Machine-learning estimates, not calculations

Calculations on gallium on the oxygen site paired with a zirconium atom occupying an aluminum site in alpha-Al2O3 with ML-predicted HSE06 (remark: shallow levels aren't counted) yield a transition level above valence band (+1/0) of 3.52 eV.
Calculations on the C_O-N_O pair in MgO [Fm-3m] with surrogate HSE06 (remark: shallow levels aren't counted) yield a ε(+2/+1) referenced to the valence band edge of 2.39 eV.
Calculations on the Ti_Zr-Mn_i pair in monoclinic ZrO2 with estimated HSE06 (remark: shallow levels aren't counted) yield a +1/0 thermodynamic level (from VBM) of 3.38 eV.
Calculations on the Y-on-Al substitution next to one Fe atom in an interstitial position in wurtzite AlN with ML-HSE06 (remark: shallow levels aren't counted) yield a +3/+2 charge-state transition energy above the VBM of 0.29 eV.
Calculations on the H_i-K_i pair in C [Fd-3m] with ML-HSE06 (remark: shallow levels aren't counted) yield a transition level above valence band (+2/+1) of 0.53 eV.
Calculations on a complex of P substituting for N and substitutional Zr on the Si sublattice in β-Si3N4 with surrogate HSE06 (remark: shallow levels aren't counted) yield a +1/0 charge-state transition energy above the VBM of 1.27 eV.
With estimated HSE06, we obtain for the Ga_Si-Sn_Si complex in α-quartz SiO2 [P3221] (remark: shallow levels aren't counted) a transition level for +1/0 relative to the VBM of 0.16 eV.
Calculations on N at a F site paired with a missing Ca atom in fluorite CaF2 with surrogate HSE06 (remark: shallow levels aren't counted) yield a (0/-1) level measured from the valence band maximum of 3.78 eV.
Calculations on Ru on Ge's site next to a vacancy of Ge in zinc-blende SiGe [F-43m] (an ordered alloy) with ML-predicted HSE06 (remark: shallow levels aren't counted) yield a 0/-1 level relative to the VBM of 0.7 eV.
Calculations on B on Hf's site next to W on Hf's site in monoclinic HfO2 [P21/c] with ML-HSE06 (remark: shallow levels aren't counted) yield a E(-2/-3) − E_VBM of 5.25 eV.
Calculations on a Hf atom occupying a Ce site paired with a Na atom at an interstitial site in ceria (CeO2) [Fm-3m] with ML-HSE06 (remark: shallow levels aren't counted) yield a ε(+2/+1) referenced to the valence band edge of 0.63 eV.
Calculations on substitutional germanium on the lanthanum sublattice paired with substitutional manganese on the lanthanum sublattice in hexagonal La2O3 [P-3m1] with ML-estimated HSE06 (remark: shallow levels aren't counted) yield a ε(+2/+1) above the valence band maximum of 1.58 eV.
With surrogate HSE06, we obtain for Ba on the Ga sublattice and substitutional Be on the Ga site side by side in InGaZnO4 [P2/m] (an ordered alloy) (remark: shallow levels aren't counted) a thermodynamic -1/-2 level above the valence band of 1.9 eV.
With surrogate HSE06, we obtain for the N_i defect and an interstitial Be atom on neighbouring sites in diamond-cubic Ge [Fd-3m] (remark: shallow levels aren't counted) a thermodynamic charge transition level (+1/-1) from the valence band of 0.69 eV.
With estimated HSE06, we obtain for the first-neighbour pair formed by one Te atom in place of a host O atom and Ga substituting for Hf in HfZrO4 [Pc] (an ordered alloy) (remark: shallow levels aren't counted) a ε(+7/+5) above the valence band maximum of 0.69 eV.
Calculations on substitutional iodine on the oxygen sublattice next to magnesium replacing a silicon atom in hafnon, HfSiO4 with surrogate HSE06 (remark: shallow levels aren't counted) yield a ε(+4/+3) above the valence band maximum of 0.58 eV.
Calculations on As occupying one Cu site immediately neighbouring one P atom in place of a host Cu atom in cuprite Cu2O with estimated HSE06 (remark: shallow levels aren't counted) yield a location of ε(+2/+1) above the valence band edge of 0.87 eV.
With ML-estimated HSE06, we obtain for the F_N-Co_i pair in wurtzite GaN (remark: shallow levels aren't counted) a ε(+4/+3) above the valence band maximum of 0.56 eV.
With ML-predicted HSE06, we obtain for a Co_i interstitial next to an extra, interstitial Cu atom in bixbyite In2O3 [Ia-3] (remark: shallow levels aren't counted) a +2/0 thermodynamic level (from VBM) of 2.55 eV.
Calculations on the Cl_C-Mn_i pair in 4H-SiC with estimated HSE06 (remark: shallow levels aren't counted) yield a transition level for +3/+2 relative to the VBM of 0.84 eV.
With estimated HSE06, we obtain for an extra, interstitial Li atom beside a F interstitial in orthorhombic Si2N2O (remark: shallow levels aren't counted) a (+1/0) level measured from the valence band maximum of 0.29 eV.
With surrogate HSE06, we obtain for a C substitutional next to a vanadium substitutional in silicon (Si) (remark: shallow levels aren't counted) a charge-state transition level (1-/0) referenced to the VBM of 0.86 eV.
With ML-HSE06, we obtain for W on Ga's site next to interstitial Ni in beta-Ga2O3 [C2/m] (remark: shallow levels aren't counted) an energy of the +2/+1 transition above the valence band top of 2.76 eV.
Calculations on In on Y's site next to La on Y's site in cubic Y2O3 [Ia-3] with estimated HSE06 (remark: shallow levels aren't counted) yield a location of ε(0/-2) above the valence band edge of 5.27 eV.